Estimates for ideal, clean interfaces

a film of K$_{3}$AuO(110) on NdNbO$_{4}$(010) was studied in ML-predicted r2SCAN+rVV10, where its work of separation equals 0.6 J/m².
Nb(110) on TiSi-ended Ti5Si3(10−11) (Mn5Si3 structure) was studied in ML-predicted r2SCAN+rVV10 (remark: this method has passed no lab check, and failed one on pairs that react), where its work of separation equals 3.7 J/m².
Within ML-predicted r2SCAN+rVV10, a film of Ni$_{2}$In$_{3}$(01-11) on Ta$_{2}$C(01-11) is found to have a work of separation of 2.8 J/m².
a film of NbIr(101) on Pd(100) was studied in ML-predicted r2SCAN+rVV10, where its work of separation equals 4.4 J/m².